Estimates, from a fitted model

Columns: ML-estimated volume per atom [Å³]; ML-estimated enthalpy of formation from the elements [eV/at.]; ML-estimated melting point [kelvins]; ML-estimated bulk modulus B [GPa]
HfAsS: 18.32, -1.3, 1837, 122
MgSeO4: 12.03, -1.7, 1164, 62
FeCuSeO: 16.68, -0.76, 1160, 64
MgSO3: 12.33, -2.1, 1028, 67
Ba$_4$La$_4$P$_2$O$_7$: 22.3, -2.9, 2104, 67
YbSiRh: 17.07, -1.0, 1754, 133
NaIF$_2$: 19.93, -1.9, 587, 21.8
LaMo2CuO8: 14.69, -2.3, 1348, 74
Na2CoAgC6N6: 17.02, 0.07, 608, 27.5
CaH6V2N4S4: 14.15, -0.59, 749, 24.9
Rb2Ba2O3: 24.3, -2.1, 1244, 37.3
RbCuS5: 24.1, -0.44, 634, 18.6
Li$_2$S$_4$Mo$_4$O$_{25}$: 12.89, -1.7, 797, 35.3
Sr$_9$Nb$_2$N$_{12}$: 17.99, -1.1, 1682, 75
orthorhombic CGaH$_4$MgS (Pbca): 13.09, -0.38, 583, 18.8
Pt2S4Si: 19.34, -0.58, 1290, 61